These calculated values have been blurred a little, so none is exact

alpha-Al2O3 in R-3c, F_O-La_Al pair / approximate HSE06 / charge-conserving binding energy for F_O(+1) + La_Al(0) → F_O–La_Al(+1) -0.04 eV